Estimates, from a fitted model

For each compound: ML-estimated band gap [electron volts]; ML-estimated Debye temperature [K]; ML-estimated enthalpy of formation [eV atom⁻¹]
Te0.95S0.05 is 0.42 150 -0.01
Ba0.75Sr0.25Ti2O5 is 3.4 482 -3.4
HfOCl0.602Br0.098 is 1.4 275 -2.7
Cu0.08Tl1.92SnAs2S6 is 1.6 178 -0.34
Cs0.3K1.7PdS2 is 1.8 235 -1.1
RbMn0.01Cd0.99Sb is 0.30 158 -0.43
AgCrS4 is 1.0 266 -0.46
Nb2Tl3AgSe12 is 1.0 159 -0.47
Zn0.71Co0.29O is 3.0 449 -1.6
Gd2SeCl4 is 3.9 224 -2.5
HfN2Zn is 2.7 412 -1.2
monoclinic Au2Sb2Se7 (space group C2/c) is 0.9 157 -0.14
CdAlIn0.02Sb0.98Te is 1.7 208 -0.38
Ni2AsSbSe5 is 0.69 210 -0.31
TeBr2 (tellurium(II) bromide) is 1.9 125 -0.32
SrCd6S8 is 2.4 229 -0.9
Cs3In3Sn6Te19Se2 is 1.0 134 -0.44
Rb0.96Cs0.04B3As2Se10 is 2.1 169 -0.35
Na2Ta3I17 is 1.5 101 -0.65
TlSb2Te4Br is 0.66 141 -0.25
Al0.54Ga0.46As is 2.1 360 -0.52
KTl(SeO4)2 is 3.1 225 -1.0
hexagonal SmBa3As3 (space group P63/mmc) is 0.71 200 -1.4
As1.84Ta0.16Se3 is 1.5 178 -0.21
orthorhombic Ba3Dy2P4O16 (space group Pbcn) is 6.8 383 -3.3
HgSiAg2Se4 is 1.5 168 -0.32
Ag2PO2 is 2.5 222 -1.2
MgCo2Te4 is 0.18 229 -0.39
Tm2ZnO4 is 4.7 391 -3.3
Cs0.6K0.4B5.67 is 2.0 755 -0.15
AlAs0.44Sb0.56 is 1.7 330 -0.40
K2NaYBr6 is 5.2 160 -2.1